Surrogate-model predictions

| Crystal | Symmetry | Method | Remark | Result |
|---|---|---|---|---|
| (1 1 0)-oriented cubic Zr2Cu surface | Fd-3m | ML-DFT (r2SCAN) | - | ΔE_ads(H2O) at the r²SCAN level -1.09 eV |
| amorphous indium tungsten gallium tin oxide (W/(In+W+Ga+Sn) = 0.29, Ga/(In+W+Ga+Sn) = 0.14, Sn/(In+W+Ga+Sn) = 0.09) | - | ML-r2SCAN+rVV10 | a learned potential made the glass | energy of formation -1.98 eV atom⁻¹ |
| a-GeHfON (20.4 at.% Ge, 18.1 at.% Hf, 30.8 at.% O and 30.8 at.% N) | - | ML-r2SCAN+rVV10 | a learned potential made the glass | energy of formation -1.80 eV atom⁻¹ |
| triclinic C10H13N3O | P-1 | ML-r2SCAN+rVV10 | - | average electron effective mass 5.4 m_0 |